# Approximate values from a learned model for materials that may not exist (not simulated directly)

Ta2CoSn [P21/m], (100) surface
functional: ML-r2SCAN meta-GGA
*H₂O adsorption energy ΔE from r2SCAN: -0.73 eV

CuSi₃As₂Se₂(001) [P4̄m2]
functional: an ML model of the study of adsorption in HSE06 (starting from r2SCAN's structures)
adsorption energy E_ads of OH calculated with the HSE06 hybrid functional: 1.10 eV

Hf₃V₃Ge₅(100) [C2/m]
functional: ML-RPBE
N adsorption energy (RPBE): -1.69 eV

Ac10N9H [P4/m], (130) surface
functional: an ML model of the study of adsorption in HSE06 (starting from r2SCAN's structures)
O adsorption energy (HSE06): -1.54 eV

Ba₂CoCuTe₆(100) [I4mm]
functional: ML-r2SCAN meta-GGA
r²SCAN adsorption energy of Cl: -0.95 eV

AlGaSb2 [P-4m2], (112) surface
functional: an ML model of the study of adsorption in HSE06+D4 (starting from r2SCAN's structures)
CH₃ adsorption energy (HSE06+D4): 0.68 eV

Ni₃Au₁₃Cu₂(100) [P2₁]
functional: ML-RPBE
H adsorption energy (RPBE): 0.13 eV

TePd₅Ge(001) [P4/mmm]
functional: ML-r2SCAN meta-GGA
r²SCAN adsorption energy of H: -0.42 eV

Ti₅MnCo₆(010) [Immm]
functional: ML-BEEF-vdW, on RPBE's structures
E_ads(H) from BEEF-vdW: -0.75 eV

CaNb8AlGe3Ir [Cm], (001) surface
functional: ML-RPBE
DFT-RPBE OH adsorption energy: -1.64 eV

Al3AuO [Pm-3m], (100) surface
functional: ML-r2SCAN meta-GGA
*H₂O adsorption energy ΔE from r2SCAN: -0.81 eV

CsMn₄AsTe₃(010) [Amm2]
functional: an ML model of the study of adsorption in HSE06+D4 (starting from r2SCAN's structures)
CO adsorption energy (HSE06+D4): -0.34 eV